Properties predicted by machine learning for possibly hypothetical materials

ML-RPBE run on YMgO2(001) slab (Pnma) finished: adsorption energy of C by RPBE = 3.1 eV
an ML model of the study of adsorption in HSE06 (starting from r2SCAN's structures) run on ScPdGa(210) slab (Pnma) finished: adsorption energy of F by HSE06 = -2.0 eV
ML-RPBE run on W2AuSi3(001) slab (P4mm) finished: adsorption energy of O by RPBE = 0.8 eV
an ML model of the study of adsorption in HSE06 (starting from r2SCAN+rVV10's structures) run on W3Al2GeSi3 (C2/m), (101) surface finished: adsorption energy of S by HSE06 = -2.1 eV
ML-DFT-r2SCAN run on Y6Mg23Rh(111) slab (Fm-3m) finished: adsorption energy of F by r2SCAN = -3.0 eV
an ML model of the study of adsorption in HSE06 (starting from r2SCAN's structures) run on YAg4B4(001) slab (P42/n) finished: adsorption energy of S by HSE06 = -1.5 eV
ML-RPBE run on Sn4Au5 (I4/mmm), (100) surface finished: adsorption energy of H by RPBE = 0.4 eV
ML-DFT-r2SCAN run on SrZrTi2(0001) slab (P-3m1) finished: adsorption energy of H by r2SCAN = -0.7 eV
ML-RPBE run on Y4Ni3Ag (Pmm2), (110) surface finished: adsorption energy of O by RPBE = -2.2 eV
ML-RPBE run on Y2Fe2Si2B(001) slab (C2/m) finished: adsorption energy of H by RPBE = -0.5 eV
an ML model of the study of adsorption in HSE06 (starting from r2SCAN's structures) run on Co3Pt(130) slab (Pmmn) finished: adsorption energy of H2O by HSE06 = -0.5 eV
ML-RPBE run on Hf2FeMoC4 (P63/mmc), (10-10) surface finished: adsorption energy of H by RPBE = -0.6 eV